Estimates, from a fitted model

compound | ML-estimated ΔH_f [eV atom⁻¹]
OTl3 is -0.41
orthorhombic Al7Yb2 (Cmcm, orthorhombic) is -0.32
LaTaF8 is -3.8
Cl2HK is -1.5
cubic AgFe (Pm-3m, cubic) is 0.26
Li3H9N4 is -0.42
ClV2 is -0.73
Ir2Mn3O10 is -1.4
Co3Dy4O15Pt6 is -1.9
NaNb is 0.25
LiO2P is -2.3
CdNi5 is -0.02
Br2HK is -1.3
Br6Na2Te is -1.0
H6O13P2Zn5 is -1.8
GaO4V is -2.3
CoIrO6Sm2 is -2.5
H2Ta is -0.16
Ag1.8905Cu0.0995Te is -0.12
HfAl1.5Zn1.5 is -0.44
Co2Ge5 is -0.14
As2Mg2Zn is -0.60
Er3Pr is -0.08
FeI3 is -0.30